compound, space group, functional, remark, result
barium molybdate (BaMoO₄), "I4₁/a, no. 88", ML-r²SCAN, -, static relative permittivity 9.5
Hg₃TeO₂(010) slab, "Cc, no. 9", ML-r²SCAN, -, ionisation energy 5.41 eV
ZrGaSn(130) slab, "Cmcm, no. 63", ML-r²SCAN, -, work function φ 4.01 eV
"junction between CaZr₀.₇₅Hf₀.₂₅O₃ and CaSnO₃, strained to LSAT (001)", -, an ML model of a dielectric-dependent hybrid + SOC, this method failed a lab check, conduction-band offset (CaSnO₃ minus CaZr₀.₇₅Hf₀.₂₅O₃) -1.44 eV